Output of a DFT surrogate:

Y6NiSn2S14 (space group P3) by ML-r2SCAN → phonon free energy Fph(600 K) -134 meV per atom
V4Pd2C3 (space group C2/m) by ML-r2SCAN → resistivity–mean free path product along the best axis 10.8 ×10⁻¹⁶ Ω m²
Ni3Ge (space group P21/m) by ML-r2SCAN → ratio of absorption cross-section to particle volume for a small sphere suspended in water at wavelengths of 400 to 700 nm 20.8 μm²/μm³
Hf2CrMg (space group P4/mmm) by ML-r2SCAN → ratio of absorption cross-section to particle volume for a small sphere suspended in water at wavelengths of 400 to 700 nm 12.4 μm²/μm³
AlO(OH) (space group Pnma) by ML-r2SCAN → phonon cut-off frequency ν_max 3267 cm^-1
RbAgSeO3 (space group P-3m1) by ML-r²SCAN shifted to the HSE06 gap → n(0) 1.80
ZnMn2Te4 (space group Fd-3m) by ML-r²SCAN+rVV10 → root-mean-square Fermi velocity 4.06 ×10⁵ m/s
TaVCrRu (space group P4mm) by ML-r2SCAN → net magnetization 0.006 μ_B/atom